(001)-oriented HfPdGe surface [Pnma] by ML-r²SCAN -> WF 4.34 eV
amorphous Al0.5Si0.5O1.187N0.375 by an ML model of a learned potential -> volumetric mass density 2.73 g/cm³